* LaMo6Se4O4 (P4/mmm): ML-r2SCAN meta-GGA estimated Eg 0.00 eV
* Nb3PoBr6Cl (Pc): ML-r2SCAN+rVV10 estimated Eg 0.81 eV